Approximate values from a learned model for materials that may not exist

[ML-r2SCAN+rVV10] amorphous Sr43C29Si28 oxide (remark: a learned potential made the glass): density (d) = 3.68 g cm⁻³
[ML-r2SCAN] RbLiO (space group Aem2, orthorhombic): high-frequency dielectric constant ε∞ (r2SCAN) = 3.00
[ML-r2SCAN with HSE06 band edges] Pd3Pb in contact with SiGe (110) (remark: this method failed a lab check): electron Schottky barrier = 0.75 eV
[ML-r2SCAN+rVV10] Cu (001) deposited on LiTaO3 (11−20) (lithium niobate structure) (remark: this method failed a lab check): ideal work of separation = 1.14 J/m2
[ML-r2SCAN+rVV10] ZnHg2Se3 (space group Imm2, orthorhombic), (100) facet: surface formation energy = 0.35 J/m2
[ML-r2SCAN+rVV10 with HSE06 band edges] film of ThN (100) (Fm-3m) on GeS (100) (Pnma) (remark: this method failed a lab check): electron Schottky barrier = 0.36 eV
[ML-r2SCAN] La2NbN3 (space group C2/c, monoclinic): estimated energy gap = 0.00 eV
[ML-r2SCAN] RuZn3 in contact with GaN (000-1): areal energy density of the interface = 1.42 J/m2
[ML-r2SCAN] Ge(CN2)2 (space group Pn-3m, cubic), C–N antisite pair, charge: 0: formation energy of a close antisite pair = 2.68 eV
[ML-r2SCAN] Ba2Te2IrPt (space group P-3m1): B0 = 61 GPa
[ML-HSE06] Bi2ScAlO6 (space group Pcca, orthorhombic), (121) facet, from the bulk band edges: ionization potential = 6.79 eV
[ML-r2SCAN] NdSbSiO6 (space group P312, trigonal): mh* = 4.5 m₀
[ML-r2SCAN] (Pr,Sr)Ox-inserted amorphous SiO2/HfO2 (inserted cations: 75% Pr, 25% Sr) (remark: a learned potential made the glass; this method failed a lab check; the HfO2 is largely crystalline): ΔVT = -0.798 V
[ML-r2SCAN+rVV10] RbBi2Sb2Te7 (space group P-1): B0 = 22.6 GPa
[ML-r2SCAN+rVV10 with HSE06 band edges] film of NaCl (100) (Fm-3m) on ZnGa2O4 (111) (Fd-3m): ΔEv (NaCl relative to ZnGa2O4) = -1.14 eV
[ML-r2SCAN with hybrid band edges] GaP–amorphous Dy0.6Al0.4O1.5 interface (remark: a learned potential made the glass; this method failed a lab check; 4f levels left out): conduction band offset (Dy0.6Al0.4O1.5 relative to GaP) = 1.50 eV
[ML-r2SCAN+rVV10] film of CdSe (110) (F-43m) on La2SiO5 (100) (P21/c) (remark: this method failed a lab check): ideal work of separation = 0.70 J/m2
[ML-r2SCAN] a-TeO2-BaO-TiO2 (44 mol% BaO and 5 mol% TiO2, balance TeO2) (remark: a learned potential made the glass): static relative permittivity = 13.7
[an ML model of the study of a defect (r2SCAN+rVV10, against HSE06's band edges, with one trapped carrier's self-interaction removed)] CdInPSe (space group R3m, rhombohedral), K_Cd (remark: further charges may be stable): ΔEf of the defect at midgap under optimal growth conditions for its formation = 2.34 eV
[ML-r2SCAN] (Mo,Mg)Ox-inserted amorphous SiO2/HfO2 (inserted cations: 75% Mo, 25% Mg) (remark: a learned potential made the glass; this method failed a lab check; the HfO2 is largely crystalline): ΔVT = -0.246 V
[ML-r2SCAN+rVV10] amorphous In62Sn24Zn9Si5 oxide (remark: a learned potential made the glass): density (d) = 6.52 g cm⁻³
[ML-r2SCAN] BeGeB2N4 (space group I-42m): enthalpy of formation = -0.93 eV/atom
[ML-r2SCAN+rVV10] film of VB2 (10-11) (P6/mmm) on ZnF2 (110) (P42/mnm) (remark: this method failed a lab check): ideal work of separation = 0.71 J/m2
[an ML model of a dielectric-dependent hybrid+SOC] PbTi0.5Sn0.5O3/Sr0.5Ba0.5ZrO3 heterojunction, (001) orientation, at the in-plane lattice constant of SrZr0.25Hf0.75O3 (remark: this method failed a lab check): ΔEc (Ba0.5Sr0.5ZrO3 relative to PbSn0.5Ti0.5O3) = 1.39 eV
[ML-r2SCAN] KMgCl3 (space group Pm-3m, cubic), temperature: 300 K: isotopically pure lattice thermal conductivity = 1.64 W/mK
[ML-r2SCAN+rVV10] RbScW2O8 (space group P2/c, monoclinic), (121) facet: ionization potential = 7.33 eV
[ML-r2SCAN on a learned potential's paths] AgMg2GaS4 (space group I-42m, tetragonal), interstitial Ag diffusion, ion charge: 1, path: the easiest: activation energy for migration = 0.20 eV
[ML-r2SCAN] MgAu3Ga3 (space group P6/mmm, hexagonal): electrical resistivity at 300 K = 17.3 μΩ cm
[ML-r2SCAN+D3] amorphous Ge35Si19Se37Te9 (remark: a learned potential made the glass): formation energy E_f = -0.08 eV/atom
[ML-HSE06, on the structure from r2SCAN+rVV10] NaLi2Bi3S6 (space group C2/m): HSE06 electronic dielectric constant = 8.6
[ML-r2SCAN] ScRuSi (space group Pnma): electrical resistivity at 300 K = 71 μΩ cm
[ML-r2SCAN with HSE06 band edges] MgSi(BO3)2 (space group F-43m, cubic), Hg_Mg, defect formation energy minimized over growth conditions (remark: further charges may be stable): formation energy ΔEf with the Fermi level at the center of the bandgap = 1.45 eV